Machine-learning estimates, not calculations

## monoclinic HfO2, complex of beryllium on the hafnium site and substitutional zirconium on the hafnium sublattice
ML-HSE06 results
pair binding energy for a Fermi level at mid-gap: 0.12 eV

## W, Y_W bound to a nearest-neighbour W vacancy, bcc
surrogate r2SCAN results
activation energy for migration: 2.09 eV

## periclase (MgO), nearest-neighbour pair of one Cl atom in an interstitial position and one H atom in an interstitial position
surrogate HSE06 results
energy lowering upon pairing, Cl_i(0) + H_i(+1) → Cl_i–H_i(+1): 0.63 eV

## baddeleyite (ZrO2), Be_Zr-H_i complex
estimated HSE06 results
reaction energy gain for Be_Zr(0) + H_i(+1) → Be_Zr–H_i(+1): 0.97 eV

## zinc-blende ZnSe, I atom occupying a Se site next to Re on the Zn site
ML-HSE06 results
binding energy (positive if they attract) (I_Se(+1) + Re_Zn(0) → I_Se–Re_Zn(+1)): 0.27 eV

## 4H-SiC, nearest-neighbor pair of an extra, interstitial N atom and Sc at a C site
ML-predicted HSE06 results
binding energy (positive if they attract) (Sc_C(+2) + N_i(+1) → Sc_C–N_i(+3)): 0.99 eV

## zinc-blende CdTe, Cl_Te-Ni_Cd complex
surrogate HSE06 results
reaction energy gain for Cl_Te(+1) + Ni_Cd(0) → Cl_Te–Ni_Cd(+1): 0.08 eV

## AlAs in F-43m, substitutional Cl on the As sublattice diffusing with a As vacancy [-1], zinc-blende
surrogate r2SCAN results
kinetic barrier to long-range diffusion: 2.72 eV